orthorhombic CrTaSe₃ (Pnma) / ML-HSE06 / predicted bandgap energy: 0.00 eV
tetragonal Rb₃Re₂OBr₁₀ (I4/mmm) / ML-HSE06 / predicted bandgap energy: 0.93 eV
orthorhombic Sc₅Ni₂Au₃Sn₃Bi₂ (Imm2) / ML-HSE06 / predicted bandgap energy: 0.14 eV
Hg3UTe2Cl6 (P21/c) / ML-HSE06 / predicted bandgap energy: 2.68 eV
tetragonal ordered Hg₀.₂₅Cd₀.₇₅Se (P4̄m2) / ML-HSE06 / predicted bandgap energy: 1.04 eV
triclinic Y₁₅Bi₁₆NiO₄₈ (P1) / ML-HSE06 / predicted bandgap energy: 1.93 eV
trigonal Ca₉Zn₂Ge₄P₂N₂ (P3̄m1) / ML-HSE06 / predicted bandgap energy: 0.00 eV
rhombohedral CaInSnN₃ (R3m) / ML-HSE06 / predicted bandgap energy: 1.86 eV